Surrogate-model predictions for materials that may not exist (not calculations)

Q: What does ML-DFT-r2SCAN give for Ca3LaPd15Pt5 (P-1, #2)?
A: The R(550 nm) is 58.7 %.

Q: What does ML-DFT-r2SCAN give for Zr4ZnGdN2 (P-6m2, #187)?
A: The vF,rms is 2.95 ×10⁵ m/s.

Q: What does ML-DFT-r2SCAN give for Tl2PdF4 (C2/m)?
A: The predicted Eg^dir (with SOC) is 1.98 eV.

Task: estimate the ML-DFT-r2SCAN result for Mn3CoAs6W6 (Cm).
Answer: average volume per atom 16.3 A^3/atom

Task: estimate the ML-r²SCAN+rVV10 with HSE06 band edges result for an iron atom occupying a zinc lattice site in zinc metaarsenite (P2_1/c, #14) (growth conditions most conducive to defect formation) (remark: further charges may be stable).
Answer: formation energy at the VBM for charge state +1 -1.30 eV

Task: estimate the ML-DFT-r2SCAN result for Y2ZnSi2 (P-1, #2).
Answer: L* value 74.4

Task: estimate the ML-DFT-r2SCAN result for the (001) surface of AgMg2GaS4 (I-42m).
Answer: occupied surface-state energy relative to the VBM 0.61 eV

Q: What does ML-r²SCAN+U give for MnV10O17 (C2/c)?
A: The VB1–VB2 splitting in the spin channel of the VBM is 0.006 eV.

Task: estimate the ML-DFT-r2SCAN result for LaAl5Cr6C5 (C2/m, #12).
Answer: μ_0M_s 0.004 T

Task: estimate the ML-DFT-r2SCAN result for lutetium oxycarbonate (Cmcm, #63).
Answer: band gap Eg neglecting spin-orbit coupling (r2SCAN) 5.03 eV

Task: estimate the ML-DFT-r2SCAN result for β-yttrium borohydride.
Answer: spacing of the two lowest CBs 0.02 eV

Task: estimate the ML-DFT-r2SCAN result for SrAlAg6GeF10 (Pmm2, #25).
Answer: vibrational free energy at 600 K -150 meV per atom

Q: What does ML-DFT-r2SCAN give for LaAg4In8 (I4/mmm, #139)?
A: The total DOS at the Fermi energy is 0.345 per eV per atom.

Q: What does ML-DFT-r2SCAN give for LaCu3Se3 (P-31m, #162) (300 K)?
A: The phononic part of the thermal conductivity is 1.10 W/m·K.

Task: estimate the ML-r²SCAN+rVV10 result for SrEu3In2Se10S2 (P-3m1, #164).
Answer: highest plasma frequency ωp in any direction 1.26 eV

Task: estimate the ML-DFT-r2SCAN result for Rh3Sc7 (P6_3/mmc, #194).
Answer: ε2^inter(3 eV) 13.9